Machine-learning estimates, not calculations

formula & space group & case & functional & remark & result \\
\hline
rutile TiO2 & P42/mnm & Mn at a Ti site next to substitutional W on the Ti sublattice & estimated HSE06 & shallow levels aren't counted & position of the +2/+1 level above the VBM 1.56 eV \\
α-GaN & - & nearest-neighbour configuration of the B-on-Ga substitution and a single As atom replacing Ga & ML-estimated HSE06 & - & equilibrium binding energy at the conduction band's bottom 0.49 eV \\
2H-WSe2 & - & nearest-neighbor pair of substitutional P on the Se sublattice and C on the Se site & estimated HSE06 & - & binding energy evaluated at the valence band's top 0.57 eV \\
monoclinic HfO2 & P21/c & nearest-neighbor pair of a vacant hafnium site and selenium at an oxygen site & estimated HSE06 & - & energy released by the reaction Se_O(+2) + v_Hf(0) → Se_O–v_Hf(+2) 7.02 eV \\
cubic CaF2 & - & nearest-neighbour pair of N occupying one F site and a single Ba atom replacing Ca & ML-estimated HSE06 & - & binding energy (positive if they attract) (Ba_Ca(0) + N_F(+3) → Ba_Ca–N_F(+3)) 0.52 eV \\
Si2N2O & Cmc21 & nearest-neighbour configuration of Ni occupying one Si site and the Si vacancy & ML-predicted HSE06 & shallow levels aren't counted & energy of the 0/-1 transition above the valence band top 1.84 eV \\
zinc-blende CdTe & - & F on Te's site next to interstitial Cu & ML-predicted HSE06 & - & Fermi-level-dependent binding energy at mid-gap -0.12 eV \\
3C-SiC & - & Cl substituting for C beside a B_Si substitution & ML-estimated HSE06 & - & binding energy (positive if they attract) (B_Si(-1) + Cl_C(+2) → B_Si–Cl_C(+1)) 2.58 eV \\
ZrO2 & P42/nmc & gallium migration by the interstitial mechanism, tetragonal, charge +1 & ML-estimated r2SCAN & - & migration enthalpy 1.56 eV \\
wurtzite BeO & P63mc & F on O's site next to Te on O's site & estimated HSE06 & - & binding energy for F_O(+1) + Te_O(+2) → F_O–Te_O(+3) -0.63 eV \\
alpha-quartz SiO2 & P3221 & B on Si's site next to interstitial Cu & ML-predicted HSE06 & shallow levels aren't counted & thermodynamic 0/-2 level above the valence band 6.86 eV \\
bulk 2H-WS2 & P63/mmc, hexagonal & migration of the vanadium interstitial, q = +2 & ML-predicted r²SCAN & - & migration barrier 1.5 eV \\
zincite (ZnO) & - & interstitial Be atom and a single Ag atom replacing Zn on neighbouring sites & estimated HSE06 & shallow levels aren't counted & depth of the +2/+1 level below the CBM 2.5 eV \\
bulk 2H-MoS2 & - & complex of one Ga atom in place of a host Mo atom and Cu on the Mo sublattice at nearest-neighbour separation & ML-predicted HSE06 & shallow levels aren't counted & transition level above valence band (0/-1) 0.28 eV \\
β-Si3N4 & - & La on Si's site next to a vacancy of N & estimated HSE06 & shallow levels aren't counted & transition level above valence band (-1/-2) 3.96 eV \\
α-Al2O3 & R-3c & Cl on O's site next to interstitial C & ML-HSE06 & - & binding energy for Cl_O(+1) + C_i(0) → Cl_O–C_i(+1) 0.36 eV \\
β-Ga2O3 & C2/m & complex of an In atom occupying a Ga site and Sb at a Ga site & ML-estimated HSE06 & shallow levels aren't counted & transition level above valence band (+2/0) 3.37 eV \\
SiGe, ordered as zinc blende (the real alloy is random) & - & Bi-on-Si substitution and the As_Si substitutional defect on neighbouring sites & estimated HSE06 & - & binding energy (Fermi level at the conduction band's bottom) 0.32 eV \\
rutile GeO2 & - & complex of Sn substituting for Ge and interstitial Fe & ML-predicted HSE06 & - & neutral-state association energy 0.1 eV \\
silicon & - & first-neighbour pair formed by Cl at an interstitial site and interstitial Mn & surrogate HSE06 & shallow levels aren't counted & position of the +1/0 level above the VBM 0.75 eV \\
Hf0.5Zr0.5O2 in hafnia's polar orthorhombic form, with Hf and Zr in alternate (001) planes & - & nearest-neighbour configuration of Si at a site normally held by Hf and Zn substituting for Hf & surrogate HSE06 & - & neutral binding energy 1.11 eV \\
wurtzite AlN & - & complex of Ga at a site normally held by Al and Re occupying one Al site at nearest-neighbour separation & estimated HSE06 & shallow levels aren't counted & transition level above valence band (+2/+1) 2.18 eV \\
zinc-blende GaSb & - & substitutional In on the Ga sublattice paired with a Si_Sb substitution & surrogate HSE06 & - & binding energy for In_Ga(0) + Si_Sb(-1) → In_Ga–Si_Sb(-1) 0.04 eV \\
zinc-blende BAs & - & substitutional Cu on the B sublattice diffusing with a B vacancy in the +1 charge state & ML-r2SCAN & - & hopping barrier for long-range diffusion 3.02 eV \\